{"formula": "monoclinic Hf4CoC3P2", "sg": "P2_1/m", "case": "(001) slab", "xc": "ML-r2SCAN meta-GGA", "surface energy γ [J/m^2]": 1.47}
{"formula": "VMnAs2", "sg": "Pmc21", "xc": "ML-r2SCAN meta-GGA", "estimated bandgap energy [eV]": 0.00}
{"formula": "MgIn2S4", "sg": "P2/m", "case": "S on In's site, in the growth that favours it most", "xc": "ML-r²SCAN with HSE06 band edges", "remark": "further charges may be stable", "ΔHf (EF = E_VBM + Eg/2) [eV]": 1.80}
{"formula": "amorphous Si0.53Sc0.41Ti0.06O1.795", "xc": "ML-r2SCAN meta-GGA", "remark": "a learned potential made the glass", "estimated band gap (tail states included) [eV]": 3.59}
{"formula": "monoclinic Sr2PdMoO6", "sg": "C2/m", "case": "(100) slab, from the bulk band edges", "xc": "ML-r2SCAN meta-GGA", "ionization energy [eV]": 4.80}
{"formula": "PtPb/ZrO2 gate stack", "xc": "ML-r2SCAN meta-GGA", "remark": "a learned potential made the glass; this method failed a lab check", "metal gate effective work function [eV]": 4.25}
{"formula": "orthorhombic ScAsSe", "sg": "Pnma", "case": "V_As migration, ion charge: 1, path: the easiest", "xc": "ML-HSE06 on a learned potential's paths", "migration barrier [eV]": 0.78}
{"formula": "Cd in hcp Co at 500 K", "xc": "ML-r2SCAN meta-GGA", "ΔG_seg at grain boundaries [eV]": -0.59}
{"formula": "MgBeTe2", "sg": "Cm", "case": "at 300 K", "xc": "ML-r²SCAN+rVV10", "phonon thermal conductivity of the isotopically pure crystal [W/m-K]": 14.8}
{"formula": "tetragonal Ag4SiO5", "sg": "I-4", "xc": "ML-r2SCAN meta-GGA", "estimated bandgap energy [eV]": 0.00}
{"formula": "orthorhombic LaLuS3", "sg": "Cmcm", "xc": "ML-r2SCAN meta-GGA", "bulk modulus [GPa]": 78}
{"formula": "ZnAlAsSe", "sg": "Pmn21", "xc": "ML-HSE06 hybrid DFT", "ion-clamped dielectric constant": 7.08}
{"formula": "amorphous Si56La26Al18 oxynitride with 58% N", "xc": "ML-r²SCAN+rVV10", "remark": "a learned potential made the glass", "elastic modulus [GPa]": 132}
{"formula": "tetragonal Cu3Zn2O5", "sg": "I4/mmm", "case": "(211) slab", "xc": "ML-r2SCAN meta-GGA", "WF [eV]": 5.26}
{"formula": "C6H16Ti2N2Se5", "sg": "C2/c", "xc": "ML-r²SCAN+rVV10", "effective mass of electrons [m_0]": 7.4}
{"formula": "NiAl(110)–single-layer Sb2Te3 interface", "xc": "ML-r²SCAN+rVV10 with HSE06 band edges", "remark": "this method failed a lab check", "electron injection barrier [eV]": -0.26}
{"formula": "monoclinic Y6SbTe3Se2", "sg": "C2/m", "xc": "ML-r²SCAN+rVV10", "shear modulus [GPa]": 37.2}
{"formula": "Ag0.5K0.5TaO3/PbTiO3 on a (001) SrZr0.25Ti0.75O3 substrate", "xc": "an ML model of a dielectric-dependent hybrid with spin–orbit coupling", "remark": "this method failed a lab check", "VBO (K0.5Ag0.5TaO3 relative to PbTiO3) [eV]": -0.91}
{"formula": "tetragonal Ti2Ni2GaSb", "sg": "I-42d", "case": "(110) slab", "xc": "ML-r2SCAN meta-GGA", "surface energy γ [J/m^2]": 2.01}
{"formula": "amorphous Ge37La41S22", "xc": "ML-r²SCAN with HSE06's shift", "remark": "a learned potential made the glass; this method failed a lab check", "estimated Tauc bandgap Eg [eV]": 1.95}
{"formula": "orthorhombic Cu4Sn2Ge2BiAs4", "sg": "Pmma", "case": "(001) slab", "xc": "an ML model of the study of adsorption in HSE06+D4 (starting from r²SCAN's structures)", "energy of adsorption of CO from the D4-corrected HSE06 hybrid functional [eV]": -0.32}
{"formula": "Pm-3m KMgH3(100) on R-3m RbLaS2(10-11)", "xc": "ML-r²SCAN+rVV10 with HSE06 band edges", "VBO (KMgH3 relative to RbLaS2) [eV]": 0.85}
{"formula": "InAlGe2As4", "sg": "I-42m", "xc": "ML-r²SCAN+rVV10", "shear modulus [GPa]": 29.0}
{"formula": "hexagonal LaZn2Al3", "sg": "P6/mmm", "xc": "ML-r2SCAN meta-GGA", "room-temperature resistivity [μΩ·cm]": 17.7}